Estimates for ideal, clean interfaces

1. R3̄m NaRhO₂ (101̄4)/P4₂/mnm MgF₂ (110): ML-predicted r²SCAN+rVV10 work of separation per unit area 0.89 J m-2
2. I4/m Ti5Se4(110) on R-3m AgScO2(0001): ML-predicted r²SCAN+rVV10 (remark: this method failed a lab check: work of separation) work of separation per unit area 1.08 J m-2
3. I4/mmm Rb₂HgO₂ (001)/R3̄ Ba₂BiSbO₆ (101̄4): ML-predicted r²SCAN+rVV10 work of separation per unit area 0.29 J m-2
4. P6/mmm CoSn (101̄0)/P6₃/mmc Ho (0001): ML-predicted r²SCAN+rVV10 work of separation per unit area 3.34 J m-2
5. Fm3̄m LaMg₃ (110)/Pnma LaCrO₃ (001): ML-predicted r²SCAN+rVV10 (remark: this method failed a lab check: work of separation) work of separation per unit area 2.15 J m-2
6. Im-3m K(110) on Cmcm ZrSi2(021): ML-predicted r²SCAN+rVV10 work of separation per unit area 1 J m-2
7. P4/mmm PdHg (101)/P6/mmm BaAg₅ (0001): ML-predicted r²SCAN+rVV10 work of separation per unit area 2.14 J m-2
8. P63/mmc Ta2AlC(0001) on P4/mmm MnPd(110): ML-predicted r²SCAN+rVV10 work of separation per unit area 4.37 J m-2
9. film of Al (001) on MgWO₄ (1̄11) (wolframite type): ML-predicted r²SCAN+rVV10 (remark: this method failed a lab check: a work of adhesion's change between two substrates) interface separation energy 1.26 J m-2
10. P6₃/mmc BN (0001)/I4/mcm TlInSe₂ (211): ML-predicted r²SCAN+rVV10 work of separation per unit area 0.28 J m-2
11. Fm-3m Co2MnAl(100) on Fm-3m Au(111): ML-predicted r²SCAN+rVV10 work of separation per unit area 3.38 J m-2
12. R3̄c LaCuO₃ (112̄0)/Fd3̄m HfMo₂ (100): ML-predicted r²SCAN+rVV10 work of separation per unit area 5.2 J m-2
13. Pm3̄m CsCl (110)/Pm3̄m SrZrO₃ (110): ML-predicted r²SCAN+rVV10 work of separation per unit area 0.81 J m-2
14. Im3̄m Na (110)/F4̄3m TbNiSb (110): ML-predicted r²SCAN+rVV10 (remark: this method failed a lab check: work of separation) work of separation per unit area 1.07 J m-2
15. Pm3̄m Cu₃Au (110)/Pna2₁ MgSiN₂ (010): ML-predicted r²SCAN+rVV10 (remark: this method failed a lab check: work of separation) work of separation per unit area 1.58 J m-2
16. P6/mmm MgB2(10-10) on C2/c Ta2O5(100): ML-predicted r²SCAN+rVV10 (remark: this method failed a lab check: work of separation) work of separation per unit area 1.74 J m-2
17. Fd3̄m ZnAl₂S₄ (100)/F4̄3m BAs (100): ML-predicted r²SCAN+rVV10 work of separation per unit area 1.71 J m-2
18. F4̄3m InSb (110)/I4/mmm Bi₂O₂Se (101): ML-predicted r²SCAN+rVV10 work of separation per unit area 0.36 J m-2
19. Fd3̄m Ge (110)/Cmc2₁ Sr₂Nb₂O₇ (010): ML-predicted r²SCAN+rVV10 work of separation per unit area 0.73 J m-2
20. P6₃/mmc CuS (0001)/Fd3̄m Bi₂Ru₂O₇ (111): ML-predicted r²SCAN+rVV10 work of separation per unit area 1.73 J m-2
21. Fm-3m K2PdCl6(110) on Pnma Bi2S3(100): ML-predicted r²SCAN+rVV10 work of separation per unit area 0.22 J m-2
22. I4₁/amd Sn (101)/P6₃/mmc Zn (0001): ML-predicted r²SCAN+rVV10 work of separation per unit area 0.95 J m-2
23. Fm3̄m PaN (111)/P6/mmm ScB₂ (101̄1): ML-predicted r²SCAN+rVV10 work of separation per unit area 2.96 J m-2
24. Pm-3m UO3(100) on P4mm BaTiO3(100): ML-predicted r²SCAN+rVV10 work of separation per unit area 1.13 J m-2